Machine-learning estimates, not calculations

When Fe on the C site paired with a C vacancy [+3] in SiC (P63mc) (4H) is calculated with ML-estimated r2SCAN, the hopping barrier for long-range diffusion is 4.92 eV.

When C_i(0) in Si3N4 (β-phase) is calculated with surrogate r2SCAN, the energy barrier for diffusion (excluding formation) is 1.12 eV.

We ran ML-estimated HSE06 on Co_int in charge state +1 in monoclinic ZrO2 and found that its migration enthalpy is 2.78 eV.

When the Pd interstitial in charge state 0 in BeO (P63mc) (wurtzite) is calculated with surrogate HSE06, the migration barrier is 0.67 eV.

When diffusing Pt interstitials, q = +2 in Si2N2O (Cmc21) (orthorhombic) is calculated with ML-estimated HSE06, the activation energy for migration is 0.99 eV.

When S_int carrying total charge -2 in Sc2O3 (Ia-3) (bixbyite) is calculated with ML-r2SCAN, the migration barrier is 1.85 eV.

When the +2 state of Cr(i) in GeO2 (P42/mnm) (rutile) is calculated with ML-predicted r2SCAN, the long-range migration barrier is 0.95 eV.

We ran surrogate HSE06 on the -3 state of Ni_In bound to a nearest-neighbour In vacancy in In2O3 (Ia-3) (bixbyite) and found that its migration barrier is 1.86 eV.

We ran ML-estimated r2SCAN on the +1 state of diffusing Ga interstitials in AlAs (zinc-blende) and found that its kinetic barrier to long-range diffusion is 1.2 eV.

When Nb in interstitial configuration in the +2 charge state in Y3Al5O12 (garnet) is calculated with ML-estimated HSE06, the migration barrier is 1.44 eV.

When Be substituting Ti and migrating via a Ti vacancy [-6] in anatase TiO2 is calculated with estimated r2SCAN, the migration barrier is 1.72 eV.

When S migration by the interstitial mechanism in GaN (P63mc) (wurtzite, charge -2) is calculated with ML-estimated r2SCAN, the kinetic barrier to long-range diffusion is 1.32 eV.

When B migration by the vacancy mechanism in YOF (R-3m) (rhombohedral, on Y's site, paired with a vacancy of Y, charge -3) is calculated with ML-r2SCAN, the migration barrier is 2.33 eV.

When Ga(Si) diffusing via V(Si) [+1] in Si (Fd-3m) (diamond-cubic) is calculated with ML-predicted HSE06, the hopping barrier for long-range diffusion is 1.49 eV.

When vacancy-mediated Te diffusion in ZnS (F-43m) (zinc-blende, on S's site, paired with a vacancy of S, charge 0) is calculated with ML-r2SCAN, the migration energy is 2.75 eV.

When interstitial Se diffusion in SiO2 (P3221) (α-quartz, charge 0) is calculated with surrogate HSE06, the kinetic barrier to long-range diffusion is 0.72 eV.

We ran surrogate r2SCAN on the -1 state of Cl_As with a neighbouring V_As in GaAs (zinc-blende) and found that its migration barrier is 2.79 eV.

We ran surrogate r2SCAN on interstitial S diffusion in LaAlO3 (R-3c) (rhombohedral, charge 0) and found that its migration barrier is 1.25 eV.

We ran ML-predicted HSE06 on migration of interstitial Ag in Al2O3 (C2/m) (θ-phase, charge 0) and found that its hopping barrier for long-range diffusion is 0.16 eV.

We ran ML-r2SCAN on substitutional As on the O sublattice diffusing with a O vacancy [-1] in β-Ga2O3 and found that its activation energy for migration is 3.68 eV.

When interstitial Se atoms [0] in zinc-blende CdTe is calculated with estimated HSE06, the migration barrier is 0.68 eV.

When F atom at an interstitial site, q = +1 in ZnO (P63mc) (wurtzite) is calculated with estimated HSE06, the migration enthalpy is 1.85 eV.

When N(Cu) diffusing via V(Cu) in Cu (fcc) is calculated with estimated r2SCAN, the hopping barrier for long-range diffusion is 1.07 eV.

When migration of interstitial Hf in ZnSe (F-43m) (zinc-blende, charge +2) is calculated with ML-predicted r2SCAN, the rate-limiting migration barrier is 1.38 eV.